A fitted model's guesses for real and hypothetical materials.

a-ZnGaWOx (Zn:Ga:W = 71:24:5) | ML-r²SCAN with HSE06's shift (remark: a learned potential made the glass; this method failed a lab check) | predicted E_g (Tauc) 2.84 eV
a-Bi-Hf-O-N (cation ratio Bi:Hf = 70:30, N/(N+O) = 0.47) | ML-r²SCAN with HSE06's shift (remark: a learned potential made the glass; this method failed a lab check) | predicted E_g (Tauc) 2.36 eV
a-Ge–Sb–Te (22 at.% Ge, 11 at.% Sb and 67 at.% Te) | ML-r²SCAN with HSE06's shift (remark: a learned potential made the glass; this method failed a lab check) | predicted E_g (Tauc) 0.53 eV
a-SiTiBOx (Si:Ti:B = 70:17:13) | ML-r²SCAN with HSE06's shift (remark: a learned potential made the glass; this method failed a lab check) | predicted E_g (Tauc) 5.05 eV
amorphous Ge28Se13Te39Fe20 | ML-r²SCAN with HSE06's shift (remark: a learned potential made the glass; this method failed a lab check) | predicted E_g (Tauc) 0.90 eV
amorphous Bi46Ca28Si26 oxide | ML-r²SCAN with HSE06's shift (remark: a learned potential made the glass; this method failed a lab check) | predicted E_g (Tauc) 3.69 eV
a-TaAlBOx (Ta:Al:B = 50:41:9) | ML-r²SCAN with HSE06's shift (remark: a learned potential made the glass; this method failed a lab check) | predicted E_g (Tauc) 4.90 eV
amorphous Sn55Al23Si17B5 oxynitride with 34% N | ML-r²SCAN with HSE06's shift (remark: a learned potential made the glass; this method failed a lab check) | predicted E_g (Tauc) 2.74 eV
a-BTaOx (B:Ta = 87:13) | ML-r²SCAN with HSE06's shift (remark: a learned potential made the glass; this method failed a lab check) | predicted E_g (Tauc) 5.60 eV
a-W-Sr-O-N (cation ratio W:Sr = 52:48, N/(N+O) = 0.41) | ML-r²SCAN with HSE06's shift (remark: a learned potential made the glass; this method failed a lab check) | predicted E_g (Tauc) 3.66 eV
a-AlLiTeOx (Al:Li:Te = 80:14:6) | ML-r²SCAN with HSE06's shift (remark: a learned potential made the glass; this method failed a lab check) | predicted E_g (Tauc) 4.94 eV
amorphous Zr85Ti15 oxide | ML-r²SCAN with HSE06's shift (remark: a learned potential made the glass; this method failed a lab check) | predicted E_g (Tauc) 4.47 eV
a-Ge–Si–Se (39 at.% Ge, 43 at.% Si and 18 at.% Se) | ML-r²SCAN with HSE06's shift (remark: a learned potential made the glass; this method failed a lab check) | predicted E_g (Tauc) 0.92 eV
a-HfBSiLaOx (Hf:B:Si:La = 40:26:22:12) | ML-r²SCAN with HSE06's shift (remark: a learned potential made the glass; this method failed a lab check) | predicted E_g (Tauc) 6.02 eV
a-ZrGaNbOx (Zr:Ga:Nb = 74:17:9) | ML-r²SCAN with HSE06's shift (remark: a learned potential made the glass; this method failed a lab check) | predicted E_g (Tauc) 4.66 eV
amorphous Si64Zr22Ta14 oxide | ML-r²SCAN with HSE06's shift (remark: a learned potential made the glass; this method failed a lab check) | predicted E_g (Tauc) 5.50 eV
amorphous Ta86Al10Nb4 oxide | ML-r²SCAN with HSE06's shift (remark: a learned potential made the glass; this method failed a lab check) | predicted E_g (Tauc) 4.64 eV
a-HfZrSiAlOx (Hf:Zr:Si:Al = 63:15:11:11) | ML-r²SCAN with HSE06's shift (remark: a learned potential made the glass; this method failed a lab check) | predicted E_g (Tauc) 5.47 eV
amorphous Sn58Hf28In14 oxide | ML-r²SCAN with HSE06's shift (remark: a learned potential made the glass; this method failed a lab check) | predicted E_g (Tauc) 2.98 eV
amorphous Ta94Mg6 oxide | ML-r²SCAN with HSE06's shift (remark: a learned potential made the glass; this method failed a lab check) | predicted E_g (Tauc) 4.67 eV
a-In–As–Te (34 at.% In, 60 at.% As and 6 at.% Te) | ML-r²SCAN with HSE06's shift (remark: a learned potential made the glass; this method failed a lab check) | predicted E_g (Tauc) 0.67 eV
amorphous Si86Ta14 oxynitride with 24% N | ML-r²SCAN with HSE06's shift (remark: a learned potential made the glass; this method failed a lab check) | predicted E_g (Tauc) 4.16 eV
amorphous silicon hafnium oxide (Si₀.₇₆Hf₀.₂₄O₂) | ML-r²SCAN with HSE06's shift (remark: a learned potential made the glass; this method failed a lab check) | predicted E_g (Tauc) 6.36 eV
a-SiLaAlOx (Si:La:Al = 68:28:4) | ML-r²SCAN with HSE06's shift (remark: a learned potential made the glass; this method failed a lab check) | predicted E_g (Tauc) 6.56 eV
amorphous In64P18Ni18 oxide | ML-r²SCAN with HSE06's shift (remark: a learned potential made the glass; this method failed a lab check) | predicted E_g (Tauc) 2.86 eV
a-TaSiZrOx (Ta:Si:Zr = 39:37:24) | ML-r²SCAN with HSE06's shift (remark: a learned potential made the glass; this method failed a lab check) | predicted E_g (Tauc) 5.07 eV
a-Ge–Te–S (11 at.% Ge, 36 at.% Te and 53 at.% S) | ML-r²SCAN with HSE06's shift (remark: a learned potential made the glass; this method failed a lab check) | predicted E_g (Tauc) 0.97 eV
a-LaTiOx (La:Ti = 83:17) | ML-r²SCAN with HSE06's shift (remark: a learned potential made the glass; this method failed a lab check) | predicted E_g (Tauc) 4.68 eV
Bi–Ti–Sb metallic glass (61 at.% Bi, 11 at.% Ti and 28 at.% Sb) | ML-r²SCAN with HSE06's shift (remark: a learned potential made the glass; this method failed a lab check) | predicted E_g (Tauc) 0.86 eV
a-SnAlGaOx (Sn:Al:Ga = 46:44:10) | ML-r²SCAN with HSE06's shift (remark: a learned potential made the glass; this method failed a lab check) | predicted E_g (Tauc) 3.09 eV
amorphous indium tungsten oxide (In₀.₅₉W₀.₄₁O₂.₁₁₅) | ML-r²SCAN with HSE06's shift (remark: a learned potential made the glass; this method failed a lab check) | predicted E_g (Tauc) 3.81 eV
amorphous aluminum yttrium oxide (Y/(Al+Y) = 0.46) | ML-r²SCAN with HSE06's shift (remark: a learned potential made the glass; this method failed a lab check) | predicted E_g (Tauc) 5.68 eV